Estimated by a model fitted to DFT

Task: estimate the ML-r²SCAN+rVV10 result for the YGe (001) (Cmcm)/CaMg$_{2}$Sb$_{2}$ (0001) (P$\bar{3}$m1) interface (remark: this method failed a lab check: work of separation).
Answer: work of separation 1.1 J/m²

Q: What does ML-r²SCAN+rVV10 give for Pt(001) on Sb2O3(100) (valentinite structure) (remark: this method failed a lab check: a work of adhesion's change between two substrates)?
A: The work of separation is 1 J/m².

Q: What does ML-r²SCAN+rVV10 give for the CoPt (001) (P4/mmm)/K$_{3}$AuO (110) (Pm$\bar{3}$m) interface (remark: this method failed a lab check: work of separation)?
A: The work of separation is 0.6 J/m².

Task: estimate the ML-r²SCAN+rVV10 result for Hf (0001) bonded to V-terminated aluminium diboride-type VB$_{2}$ (0001) (remark: this method has passed no lab check, and failed one on pairs that react).
Answer: work of separation 4.7 J/m²

Q: What does ML-r²SCAN+rVV10 give for the NbN (10$\bar{1}$0) (P$\bar{6}$m2)/BaPd (111) (Cmcm) interface?
A: The work of separation is 1.8 J/m².

Task: estimate the ML-r²SCAN+rVV10 result for Fm-3m Rb2Se(110) on F-43m ZnS(110).
Answer: work of separation 0.6 J/m²

Q: What does ML-r²SCAN+rVV10 give for the IrGe$_{4}$ (0001) (P3$_{1}$21)/Bi$_{2}$Te$_{2}$S (0001) (R$\bar{3}$m) interface (remark: this method failed a lab check: work of separation)?
A: The work of separation is 0.5 J/m².

Task: estimate the ML-r²SCAN+rVV10 result for Fd-3m Co3O4(110) on P21/c Pb2O3(100).
Answer: work of separation 1.3 J/m²

Q: What does ML-r²SCAN+rVV10 give for Im-3m Nb(110) on Pm-3m Cu3Au(110)?
A: The work of separation is 3.8 J/m².

Task: estimate the ML-r²SCAN+rVV10 result for Fm-3m Cu(111) on I4/mcm Nb5Ge3(101).
Answer: work of separation 3.1 J/m²

Task: estimate the ML-r²SCAN+rVV10 result for Pm-3m NbIr3(110) on Pnma NiGe(101).
Answer: work of separation 4.2 J/m²

Q: What does ML-r²SCAN+rVV10 give for the Pd$_{2}$Ge (10$\bar{1}$0) (P$\bar{6}$2m)/HfO$_{2}$ (11$\bar{1}$) (P2$_{1}$/c) interface (remark: this method failed a lab check: work of separation)?
A: The work of separation is 1.1 J/m².

Q: What does ML-r²SCAN+rVV10 give for Sr (001) bonded to scheelite-type CaMoO$_{4}$ (001) (remark: this method failed a lab check: a work of adhesion's change between two substrates)?
A: The work of separation is 1 J/m².

Q: What does ML-r²SCAN+rVV10 give for the WSi$_{2}$ (001) (I4/mmm)/BeF$_{2}$ (10$\bar{1}$1) (P3$_{1}$21) interface (remark: this method failed a lab check: work of separation)?
A: The work of separation is 1 J/m².

Task: estimate the ML-r²SCAN+rVV10 result for the V$_{3}$B$_{2}$ (100) (P4/mbm)/Co$_{2}$Al$_{9}$ (101) (P2$_{1}$/c) interface.
Answer: work of separation 4.2 J/m²

Q: What does ML-r²SCAN+rVV10 give for Pt3Sn(111) on Al-ended Ti3AlC2(0001) (312 MAX structure) (remark: this method has passed no lab check, and failed one on pairs that react)?
A: The work of separation is 3.7 J/m².